Calculated results with some random noise added

Calculations on the (Va$_{O}$ + F$_{O}$) complex in hexagonal La$_{2}$O$_{3}$ (P$\bar{3}$m1) with approximate HSE06 yield a (−2/−3) CTL above the VBM of 5.33 eV.